Within ML-r²SCAN shifted to the HSE06 gap, Ag2Nb4O11 (space group C2/m) is found to have a refractive index at 589 nm of 2.39.
CoSCl (space group Pmmn) was studied in ML-r²SCAN+rVV10 shifted to the HSE06 gap, where its refractive index at 589 nm equals 3.32.
Within ML-r²SCAN+rVV10 shifted to the HSE06 gap, Ca2Hf2Ag3PF24 (space group P2_12_12) is found to have a refractive index at 589 nm of 1.54.
Within ML-r²SCAN shifted to the HSE06 gap, TiSnMoO6 (space group P4_2nm) is found to have a refractive index at 589 nm of 2.46.
In2HfF11 (space group Ibam) was studied in ML-r²SCAN shifted to the HSE06 gap, where its refractive index at 589 nm equals 1.60.
IrSCl2 (space group P-1) was studied in ML-r²SCAN+rVV10 shifted to the HSE06 gap, where its refractive index at 589 nm equals 2.94.
Within ML-r²SCAN+U shifted to the HSE06 gap, Na14Fe2O9 (space group P-3) is found to have a refractive index at 589 nm of 1.82.
Within ML-r²SCAN+rVV10 shifted to the HSE06 gap, S2O6Cl2F2 (space group P2_12_12_1) is found to have a refractive index at 589 nm of 1.68.